These calculated values have been blurred a little, so none is exact

According to approximate HSE06, Pt_{i} diffusion in α-quartz germanium oxide (P3_121, #152) (+2 charge state) has a migration energy barrier along the [0 0 1] direction of 1.28 eV. According to approximate r2SCAN, the Si–vacancy pair moving on the In sublattice in zinc-blende indium monophosphide (F-43m, #216) (-2 charge state) has a migration barrier for 3D diffusion of 2.93 eV. According to approximate HSE06, Bi on Ge's site next to a vacancy of Ge in diamond-cubic Ge (Fd-3m) has a pairing energy for Fermi energy at mid-gap (positive = bound) of 1.59 eV. According to approximate HSE06, the complex formed by an interstitial Cl atom and a substitutional C impurity in diamond cubic elemental silicon (Fd-3m, #227) (remark: the host may rearrange around C_Si–Cl_i(0)) has an acceptor ionization energy (0/1-) of 0.79 eV.